Surrogate-model predictions for possibly hypothetical materials:

We ran ML-DFT (r2SCAN) on Sm2GeO5 (#14) and found that its binding energy of the electron polaron is 128 meV.
We ran ML-DFT (r2SCAN) on TlCrPa2O8 (#65) and found that its binding energy of the electron polaron is 134 meV.
We ran ML-r2SCAN+rVV10 and r2SCAN on KCd2AlTe4 (#121) and found that its binding energy of the electron polaron is 12 meV.
We ran ML-DFT (r2SCAN) on Ba5Na2Li3La5Se15 (P63/m) and found that its binding energy of the electron polaron is 66 meV.